{"formula": "ordered GaSb₀.₅As₀.₅", "sg": "P4̄m2", "xc": "ML-r2SCAN+rVV10", "binding energy per atom relative to free atoms (SOC included) [eV/atom]": 3.24}
{"formula": "Sr₂In", "sg": "P6̄2m", "xc": "ML-r2SCAN meta-GGA", "N(EF) [per eV per atom]": 0.611}
{"formula": "Ni₃Ge₃V₂O₁₂", "sg": "P6₃/mmc", "xc": "ML-r2SCAN+U", "electron DOS mass mde [m₀]": 11.4}
{"formula": "Mg₄TiGa₆N₈", "sg": "Cm", "xc": "ML-HSE06 hybrid DFT", "magnetization M [μB per atom]": 0.000}
{"formula": "Na₃V₅Br₁₄Cl₂", "sg": "P3₂", "xc": "ML-r2SCAN+U+rVV10 shifted to the HSE06 gap", "refractive index at 589 nm": 1.84}
{"formula": "CeZn₂Ga₂", "sg": "I4/mmm", "xc": "ML-r2SCAN meta-GGA", "magnetic energy difference ΔE = E_other − EFM (lowest-energy other order) [meV per magnetic atom]": -7}
{"formula": "Ba₂H₆PdS₆", "sg": "P2₁/c", "xc": "ML-r2SCAN+U+rVV10", "ΘD [K]": 218}
{"formula": "Sr₂GaIn₆", "sg": "P3̄m1", "xc": "ML-r2SCAN meta-GGA", "unscreened Drude plasma energy [eV]": 4.82}